Estimated by a model fitted to DFT

Ni (001)–SrVO₃ (110) interface / estimated r2SCAN+rVV10 (remark: this method has passed no lab check, and failed one on pairs that react) / work of separation (WoS) 1.8 J/m^2
P63/mmc K3P(0001) on C2/m Ca3V2O8(201) / estimated r2SCAN+rVV10 / work of interfacial separation 0.5 J/m^2
Fm-3m TiC(100) on Fm-3m KCl(100) / estimated r2SCAN+rVV10 (remark: this method failed a lab check: work of separation) / work of interfacial separation 0.3 J/m^2
GaN (110) (F4̄3m) with a TaRuSb (110) (F4̄3m) overlayer / estimated r2SCAN+rVV10 / work of interfacial separation 2.6 J/m^2